Machine-learning estimates, not calculations

{"formula": "Co₂Al₉(001) (P2₁/c)/NbBO₄(110) (I4₁/amd) interface", "xc": "ML-predicted r²SCAN+rVV10", "remark": "this method failed a lab check: work of separation", "work of separation [J m-2]": 1.83}
{"formula": "Hf₂Ge(112) (I4/mcm)/HfB₂(0001) (P6/mmm) interface", "xc": "ML-predicted r²SCAN+rVV10", "work of separation [J m-2]": 4.97}
{"formula": "C(110) (Fd3̄m)/GdGaO₃(110) (Pnma) interface", "xc": "ML-predicted r²SCAN+rVV10", "work of separation [J m-2]": 1.05}
{"formula": "MgBe₂N₂(101̄1) (P3̄m1)/CaWO₄(001) (I4₁/a) interface", "xc": "ML-predicted r²SCAN+rVV10", "work of separation [J m-2]": 0.62}
{"formula": "Zr₃AlN(010) (Cmcm)/Pt₃Ge(211) (I4/mcm) interface", "xc": "ML-predicted r²SCAN+rVV10", "work of separation [J m-2]": 5.3}
{"formula": "Be(0001) (P6₃/mmc)/RhSi(111) (P2₁3) interface", "xc": "ML-predicted r²SCAN+rVV10", "work of separation [J m-2]": 3.58}
{"formula": "P63mc GaN(10-10) on Pmn21 Cu2CdSiS4(110)", "xc": "ML-predicted r²SCAN+rVV10", "work of separation [J m-2]": 0.81}
{"formula": "P4/nmm ZrSiSe(001) on P42/mnm IrO2(100)", "xc": "ML-predicted r²SCAN+rVV10", "work of separation [J m-2]": 0.88}
{"formula": "Hf(0001) deposited on KBr(001)", "xc": "ML-predicted r²SCAN+rVV10", "remark": "this method failed a lab check: a work of adhesion's change between two substrates", "work of separation [J m-2]": 0.51}
{"formula": "CuAl(101̄) (C2/m)/TbHg(110) (Pm3̄m) interface", "xc": "ML-predicted r²SCAN+rVV10", "work of separation [J m-2]": 2.32}
{"formula": "HoMg(100) (Pm3̄m)/Sr₃Ti₂O₇(001) (I4/mmm) interface", "xc": "ML-predicted r²SCAN+rVV10", "remark": "this method failed a lab check: work of separation", "work of separation [J m-2]": 2.39}
{"formula": "TaN(101̄1) (P6̄2m)/CoSn₂(100) (I4/mcm) interface", "xc": "ML-predicted r²SCAN+rVV10", "work of separation [J m-2]": 1.68}
{"formula": "MoTe₂(0001) (P6₃/mmc)/MgBe₂N₂(0001) (P3̄m1) interface", "xc": "ML-predicted r²SCAN+rVV10", "work of separation [J m-2]": 0.32}
{"formula": "CaTi₂O₄(001) (Cmcm)/ScB₂(101̄1) (P6/mmm) interface", "xc": "ML-predicted r²SCAN+rVV10", "work of separation [J m-2]": 1.92}
{"formula": "NbSe₂(0001) (P6₃/mmc)/TbMg(111) (Pm3̄m) interface", "xc": "ML-predicted r²SCAN+rVV10", "work of separation [J m-2]": 2.47}
{"formula": "BaCu₂Se₂(001) (Pnma)/GaSb(110) (F4̄3m) interface", "xc": "ML-predicted r²SCAN+rVV10", "work of separation [J m-2]": 0.65}
{"formula": "Fm-3m ThP(100) on Pnma Mg2SiO4(101)", "xc": "ML-predicted r²SCAN+rVV10", "remark": "this method failed a lab check: work of separation", "work of separation [J m-2]": 1.35}
{"formula": "P-6m2 NbN(10-10) on P-3m1 Co2AlSi2(01-11)", "xc": "ML-predicted r²SCAN+rVV10", "work of separation [J m-2]": 2.17}
{"formula": "ZnAl₂O₄(110) (Fd3̄m)/LaTaO₄(100) (P2₁/c) interface", "xc": "ML-predicted r²SCAN+rVV10", "work of separation [J m-2]": 1.57}
{"formula": "BaMoO₄(101) (I4₁/a)/LaAlO₃(110) (Pm3̄m) interface", "xc": "ML-predicted r²SCAN+rVV10", "work of separation [J m-2]": 1.03}
{"formula": "Ru₇B₃(101̄0) (P6₃mc)/SrCaSi(100) (Pnma) interface", "xc": "ML-predicted r²SCAN+rVV10", "remark": "this method failed a lab check: work of separation", "work of separation [J m-2]": 2.61}
{"formula": "K₃Bi(0001) (P6₃/mmc)/CuInS₂(101) (I4̄2d) interface", "xc": "ML-predicted r²SCAN+rVV10", "work of separation [J m-2]": 0.76}
{"formula": "I4/mmm In(101) on I-42d CuInS2(101)", "xc": "ML-predicted r²SCAN+rVV10", "remark": "this method failed a lab check: work of separation", "work of separation [J m-2]": 0.83}
{"formula": "Zr(0001) on TaN-ended TaN(0001) (ε-TaN structure)", "xc": "ML-predicted r²SCAN+rVV10", "remark": "this method has passed no lab check, and failed one on pairs that react", "work of separation [J m-2]": 5.18}